formula & space group & system & theory & remark & result \\
\hline
Ag$_{2}$Br$_{5}$ & No. 2 & - & ML-HSE06 & - & predicted band gap E$_{g}$ 0.76 eV \\
amorphous Si75Zr19Ba6 oxynitride with 77% N & - & - & ML-r2SCAN+rVV10 & a learned potential made the glass & energy of formation ΔE$_{f}$ -1.61 eV per atom \\
GaAsO$_{4}$ & No. 109 & Ga-on-As antisite defect (GaAs) & ML-DD-RSH-CAM & further charges may be stable & (0/−) thermodynamic transition level above the valence band edge 1.24 eV \\
gallium phosphide–a-Sm$_{2}$Si$_{2}$O$_{7}$ interface & - & - & ML-r2SCAN with hybrid band edges & a learned potential made the glass; this method failed a lab check; 4f levels left out & CBO (Sm$_{2}$Si$_{2}$O$_{7}$ minus GaP) 2.14 eV \\
YMnGa2 & Cmcm & - & ML-r²SCAN & - & predicted band gap E$_{g}$ 0.00 eV \\
lanthanum oxyfluoride (100) [P4/nmm] on arsenic trisulfide (010) [P2$_{1}$/c] & - & - & ML-r2SCAN+rVV10 with HSE06 band edges & - & valence band step from As$_{2}$S$_{3}$ to LaOF -0.47 eV \\
ScTiSbO$_{6}$ & No. 60 & - & ML-r2SCAN+rVV10 & - & CBM effective mass 1.66 m0 \\
YAM (Y$_{4}$Al$_{2}$O$_{9}$) & - & Zr at the Y position (ZrY), growth conditions most conducive to defect formation & ML-r2SCAN with HSE06 band edges & further charges may be stable & formation energy for E$_{F}$ in the middle of the band gap -1.01 eV \\
La$_{2}$NbCu$_{3}$Ge$_{4}$ & No. 115 & - & ML-r²SCAN & - & plasma frequency 2.94 eV \\
calcium stannate (010) [Pnma] on tungsten disulfide (0001) [P6$_{3}$/mmc] & - & - & ML-r2SCAN+rVV10 with HSE06 band edges & - & valence band step from WS$_{2}$ to CaSnO$_{3}$ -1.54 eV \\
zinc in tantalum at 500 K & - & - & ML-r²SCAN & - & Gibbs free energy of grain boundary segregation -0.80 eV \\
PbTi2O6 & P-31m & - & ML-r²SCAN & - & ion-clamped dielectric constant 6.79 \\